Source of all values: a machine-learned model estimating the named method's output, not calculations or measurements. Some random noise has been added.

For a single C atom replacing Si in the interfacial region of Au2Ga (relaxed from COD 1510410)/Si(110) (remark: an idealized interface), the estimated r2SCAN best-site segregation energy is -0.85 eV.
The value we adopt for the estimated r2SCAN segregation energy (energy change on moving the dopant from inside the semiconductor to its most stable interface site) of Sn at a site normally held by Si at the interface of TiNi on SiGe(110) (remark: an idealized interface) is -0.2 eV.
For a vacancy decorated with two Sb and two Se on adjacent substitutional sites in germanium (remark: all defects neutral), we find the estimated HSE06 overall binding energy to be about 7.67 eV.
Using estimated r2SCAN, we find that the relaxed work of separation (impurity left on the energetically preferred surface) for the Sr(001)/BaO-ended cubic perovskite-type BaZrO3(001) interface after the addition of Mn impurities at 4.3e14 cm⁻² (remark: not checked against measurements) is 0.73 J/m2.
With estimated HSE06, the binding energy (cost of moving the two defects far apart, all species neutral) for a pair of adjacent defects in TiO2 (I41/amd) comprising Cl on the O sublattice and vanadium on the Ti sublattice is 1.5 eV.
As for WSi2 on Si(001) with the Sc interstitial at the interface (remark: an idealized interface), the segregation energy (energy change on moving the dopant from inside the semiconductor to its most stable interface site) with estimated r2SCAN comes out at -2.42 eV.
According to estimated HSE06, the pair binding energy (energy of the isolated neutral defects minus that of the neutral pair) for the nearest-neighbour configuration of substitutional Y on the Ge site and interstitial F in SiGe, ordered as zinc blende (the real alloy is random) equals 2.1 eV.
We report the estimated HSE06 pairing energy (isolated neutral defects minus neutral pair, positive if bound) for Ca on the B sublattice immediately neighbouring O at an interstitial site in cubic BN as 1.4 eV.
For silicon with O at a site normally held by Si sitting right next to an extra Zn atom between lattice sites (remark: all defects neutral), the estimated HSE06 pair binding energy is about 3.2 eV.
The value we adopt for the estimated r2SCAN segregation energy (best interface site versus semiconductor bulk, negative values favour pile-up) of substitutional B at the interface that Si(001) forms with La5Si3 (remark: an idealized interface) is about -1.23 eV.
The estimated r2SCAN+rVV10 prediction for the work of separation after relaxation of Cr(110) on VN(110) (rock salt structure) with O at a coverage of 0.58 ML trapped beneath the film (remark: this method has passed no lab check, and failed one on pairs that react) is 1.99 J/m2.
Here the pair binding strength (energy by which the neutral pair lies below its separate neutral constituents) for B occupying one Al site immediately neighbouring a single Al vacancy in rhombohedral LaAlO3 is given by estimated HSE06 as about 0.81 eV.
Estimated r2SCAN puts the best-site segregation energy for Mn at an interstitial site located at the Ge(110)/Os boundary (remark: an idealized interface) at -2.8 eV.
Density functional theory with estimated HSE06 puts the pair binding energy for the P-on-O substitution next to Be occupying one In site in bixbyite In2O3 (remark: all defects neutral) at 1.9 eV.
The predicted binding energy (neutral pair relative to its separate neutral parts, positive if bound) for one H atom in an interstitial position directly beside interstitial Na in GeO2 (P3121), using estimated HSE06, is about 1.5 eV.
According to estimated r2SCAN, the interface segregation energy (lowest-energy interface site minus semiconductor bulk site) for substitutional Te at the interface of Si(001) with an overlayer of LaB6 (remark: an idealized interface) equals -2.3 eV.
